Properties predicted by machine learning for real and hypothetical materials (not simulated directly)

When Sc$_5$SeP$_4$ (#166) is calculated with ML-r²SCAN, the estimated band gap E$_g$ is 0.00 eV. When the (100) facet of Ta$_8$Ca$_3$BaO$_{24}$ (#2) (from the bulk band edges) is calculated with ML-HSE, the VBM depth below vacuum is 7.65 eV. We ran ML-GW (G0W0 from HSE06) on FeAgCs$_2$F$_6$ (#225) and found that its estimated band gap E$_g$ is 5.15 eV. When the (001) facet of Ho$_2$GeSi (#38) is calculated with ML-r²SCAN, the WF is 2.53 eV. When the (100) facet of Bi$_2$Au (#58) is calculated with ML-r²SCAN, the surface energy σ is 0.44 J/m². When the (001) facet of Pd$_4$Ti$_2$ZrP$_4$ (#6) is calculated with ML-GGA-PBEsol, the WF is 4.61 eV. We ran ML-r²SCAN on Pd5AuBi4 (I4) and found that its formation energy is -0.19 eV atom⁻¹. When Ba$_6$Mg$_2$Ni$_5$SbAu$_6$ (#38) is calculated with ML-r²SCAN, the ω$_p$ is 2.32 eV.